Compound  Symmetry  Case  Functional  Remark  Result
Li2CuVSe2S2  P2  (102) surface  ML-r²SCAN+rVV10  -  ionization potential 5.16 eV
orthorhombic Cd₂ZnTe₃  Imm2, #44  -  ML-r2SCAN meta-GGA  -  formation energy -0.55 eV per atom
Fe(110) on Ta-ended Ta2AlC(0001) (211 MAX structure)  -  -  ML-r²SCAN+rVV10  this method failed a lab check  work of separation 5.27 J/m²
Pt(001)/Al-terminated 211 MAX-structured Ti₂AlN(0001)  -  -  ML-r²SCAN+rVV10  this method failed a lab check  work of separation 5.35 J/m²
orthorhombic ordered Mg₀.₇₅Zn₀.₂₅Se  Pmn2₁, #31  temperature: 300  ML-r2SCAN meta-GGA  -  mean lattice thermal conductivity with one isotope of each element at 300 K by the Boltzmann equation in r2SCAN 12.6 W/(m K)
InNiPd3  Cmcm  -  ML-r2SCAN meta-GGA  -  plasma frequency 4.28 eV
crystalline BiN electrode on a-Al₂O₃  -  -  ML-r2SCAN meta-GGA  a learned potential made the glass; this method failed a lab check  effective work function 4.11 eV
Rb2Zr(IO3)6  R-3  -  ML-r2SCAN meta-GGA  -  shear modulus 20.3 GPa
triclinic ordered Hf₀.₈₇₅Ti₀.₁₂₅O₂  P1, #1  Fe_Hf center  ML-DD-RSH-CAM  further charges may be stable  transition level above valence band (+1/0) 0.92 eV
hexagonal Sr₅Ir₂Ru₁₄O₃₆  P6₃, #173  temp. 300 K  ML-r2SCAN meta-GGA  -  isotopically pure lattice thermal conductivity 3.6 W/(m K)
orthorhombic Tm(OH)₂Cl  Pnma, #62  -  ML-HSE06 hybrid DFT  4f levels left out  predicted band gap 6.42 eV
trigonal Hf₃Si₄C₈N₂₀  P3̄m1, #164  -  ML-r²SCAN+rVV10  -  hole mass 2.25 m_e